Estimates for ideal, clean interfaces

When Imma Zn2SnO4(001) [spinel (100)] on P4/nmm TmOI(001) is calculated with surrogate r2SCAN+rVV10, the separation work is 0.35 J/m2.

When I4/mmm Gd2BiO2(001) on Cmcm NiB(111) is calculated with surrogate r2SCAN+rVV10, the separation work is 2.59 J/m2.

When Nb3B2(100) deposited on DyNiSb(110) is calculated with surrogate r2SCAN+rVV10 (remark: this method failed a lab check: work of separation), the separation work is 3.08 J/m2.

When Cu2O(111) deposited on GeSe(100) is calculated with surrogate r2SCAN+rVV10, the separation work is 0.84 J/m2.

When SrMg(110) deposited on BaZrO3(110) is calculated with surrogate r2SCAN+rVV10 (remark: this method failed a lab check: work of separation), the separation work is 1.57 J/m2.

We ran surrogate r2SCAN+rVV10 on InGaN2(100) [wurtzite (11-20)] deposited on Ag2SeO4(001) and found that its separation work is 1.13 J/m2.

When P63/mmc ZrNi3(10-11) on Fm-3m Ir(111) is calculated with surrogate r2SCAN+rVV10, the separation work is 4.81 J/m2.

When ScRh3(110) deposited on ZrTe2(0001) is calculated with surrogate r2SCAN+rVV10, the separation work is 1.85 J/m2.